Estimates, from a fitted model

# ML-estimated atomic volume [Å^3]; ML-estimated melting point [K]
K8 O1 P1 Sb1 = 33.9 960
GdB = 17.72 1845
Dy2 Gd3 Nb2 O20 V3 = 13.48 1931
O8 Pb1 S1 Se2 = 14.25 783
V3Bi3O11 = 13.41 1290
Al1 Co3 Ge2 = 12.99 1416
erbium indium sulfide (Er2InS4) [#29] = 23.9 1635
H4C6BrFO = 12.14 459
Co4 O11 Sr2 Tb2 = 11.20 1731
yttrium nickel nitride (Y3NiN) = 20.4 1540
B4 Br5 Ce4 = 23.0 1526
Na2AgBr3 = 26.1 760
zirconium niobium zinc oxide (ZrNb2ZnO8) = 11.55 1780
intermetallic LaCd2SnPd = 23.3 1196
V2Cu5O12 = 12.06 1141
copper chromium tin sulfide (Cu13CrSn3S16) = 18.97 1098